compound & symmetry & method & result \\
\hline
CaAuAlO4 & P21/c & ML-r²SCAN, quasi-harmonic to first order & α$_{V}$/3 at room temperature (r2SCAN) 8 ppm/°C \\
La$_{3}$ScB$_{2}$O$_{9}$ & C2/m, no. 12 & ML-r2SCAN meta-GGA & orientation-averaged linear expansion coefficient α(300 K) 9 ppm/°C \\
Al$_{2}$GeSe & I$\bar{4}$2d, no. 122 & ML-r²SCAN+rVV10 & orientation-averaged linear expansion coefficient α(300 K) 6 ppm/°C \\
lanthanum yttrium oxide & Ibca, no. 73 & ML-r2SCAN meta-GGA & orientation-averaged linear expansion coefficient α(300 K) 7 ppm/°C \\
Ba$_{6}$Ge$_{2}$SiO$_{12}$ & P2$_{1}$, no. 4 & ML-r²SCAN, quasi-harmonic to first order & α$_{V}$/3 at room temperature (r2SCAN) 13 ppm/°C \\
ScPtIn$_{2}$ & Cmcm, no. 63 & ML-r2SCAN meta-GGA & orientation-averaged linear expansion coefficient α(300 K) 13 ppm/°C \\
In$_{5}$Hg$_{3}$Bi$_{2}$P$_{3}$Se$_{9}$ & R3m, no. 160 & ML-r²SCAN+rVV10 & orientation-averaged linear expansion coefficient α(300 K) 6 ppm/°C \\
Al$_{22}$Co$_{3}$Ni$_{3}$Ag$_{5}$O$_{46}$ & P2$_{1}$/m, no. 11 & ML-r²SCAN, quasi-harmonic to first order & α$_{V}$/3 at room temperature (r2SCAN) 6 ppm/°C \\
Am2SnS5 & Pbam & ML-r²SCAN, quasi-harmonic to first order & α$_{V}$/3 at room temperature (r2SCAN) 13 ppm/°C \\
GaAlTiO$_{5}$ & Pnma, no. 62 & ML-r²SCAN, quasi-harmonic to first order & α$_{V}$/3 at room temperature (r2SCAN) 5 ppm/°C \\
V$_{3}$O$_{3}$GaGe & Ia$\bar{3}$, no. 206 & ML-r²SCAN, quasi-harmonic to first order & α$_{V}$/3 at room temperature (r2SCAN) 10 ppm/°C \\
La$_{2}$FeSi & P3m1, no. 156 & ML-r²SCAN, quasi-harmonic to first order & α$_{V}$/3 at room temperature (r2SCAN) 11 ppm/°C \\
Si3O & R-3c & ML-r2SCAN meta-GGA & orientation-averaged linear expansion coefficient α(300 K) 4 ppm/°C \\
Rb$_{2}$Ca$_{3}$Bi$_{2}$O$_{9}$ & R32, no. 155 & ML-r²SCAN, quasi-harmonic to first order & α$_{V}$/3 at room temperature (r2SCAN) 11 ppm/°C \\
TiVN & P4/nmm, no. 129 & ML-r²SCAN, quasi-harmonic to first order & α$_{V}$/3 at room temperature (r2SCAN) 6 ppm/°C \\
CuAl$_{5}$Te$_{8}$ & Pc, no. 7 & ML-r²SCAN+rVV10, quasi-harmonic to first order & α$_{V}$/3 at room temperature (r2SCAN) 8 ppm/°C \\